ML estimates for real and hypothetical materials (not first-principles results).

1. ReO3 on InGaAs2(001): ML-r²SCAN specific interfacial energy -0.52 J/m^2
2. WSi2/AlP(001) interface: ML-r²SCAN specific interfacial energy 2.05 J/m^2
3. RuGa/BP(110) interface: ML-r²SCAN specific interfacial energy 1.39 J/m^2
4. ScGa on CdZnTe2(001): ML-r²SCAN specific interfacial energy -0.31 J/m^2
5. In on CdS(0001): ML-r²SCAN specific interfacial energy -0.13 J/m^2
6. CoSi2 on AlP(001): ML-r²SCAN specific interfacial energy 1.51 J/m^2
7. RhGa/Ge(110) interface: ML-r²SCAN specific interfacial energy 0.75 J/m^2
8. ScPd2Ga/CdS(10-10) interface: ML-r²SCAN specific interfacial energy -0.47 J/m^2
9. Sc5Si3/3C-SiC(110) interface: ML-r²SCAN specific interfacial energy 1.81 J/m^2
10. HfRu/Ge(100) interface: ML-r²SCAN specific interfacial energy 1.13 J/m^2
11. VNi2/O-terminated diamond(100) interface: ML-r²SCAN specific interfacial energy -2.68 J/m^2
12. Lu5Si3/AlGaN2(10-10) interface: ML-r²SCAN specific interfacial energy -0.07 J/m^2
13. ZrGa2/ZnO(0001) interface: ML-r²SCAN specific interfacial energy -2.09 J/m^2
14. Ni3Sb on AlGaN2(0001): ML-r²SCAN specific interfacial energy 1.49 J/m^2
15. YS/Cd2SeTe(001) interface: ML-r²SCAN specific interfacial energy -0.54 J/m^2
16. YPb2/SiGe(110) interface: ML-r²SCAN specific interfacial energy 0.31 J/m^2
17. Ta5Si3/ZnO(000-1) interface: ML-r²SCAN specific interfacial energy 0.22 J/m^2
18. YAu/GaP(110) interface: ML-r²SCAN specific interfacial energy -0.38 J/m^2
19. Ca2N/GaAs(100) interface: ML-r²SCAN specific interfacial energy -0.65 J/m^2
20. CoSi2 on Ga2AsP(110): ML-r²SCAN specific interfacial energy 1.46 J/m^2
21. HfOs/InGaP2(001) interface: ML-r²SCAN specific interfacial energy 0.63 J/m^2
22. PdH/Si(111) interface, with Sb segregation: ML-r²SCAN specific interfacial energy -0.61 J/m^2
23. Ag3Sn/BAs(001) interface: ML-r²SCAN specific interfacial energy 0.67 J/m^2
24. Ca5Au3/CdTe(001) interface: ML-r²SCAN specific interfacial energy -1.66 J/m^2
25. MgRh/GaSb(100) interface: ML-r²SCAN specific interfacial energy -0.04 J/m^2
26. VSn2/InAlAs2(001) interface: ML-r²SCAN specific interfacial energy 0.72 J/m^2
27. PtSn/AlGaAs2(110) interface: ML-r²SCAN specific interfacial energy 0.76 J/m^2
28. Pd2Ge/AlN(000-1) interface: ML-r²SCAN specific interfacial energy 2.30 J/m^2
29. α-FeSi2/InAlAs2(110) interface: ML-r²SCAN specific interfacial energy 1.81 J/m^2
30. Hf2Cu on AlP(001): ML-r²SCAN specific interfacial energy 0.18 J/m^2
31. Nb3Ga/BP(110) interface: ML-r²SCAN specific interfacial energy 1.02 J/m^2
32. Ti3Cu4/O-terminated diamond(100) interface: ML-r²SCAN specific interfacial energy -5.48 J/m^2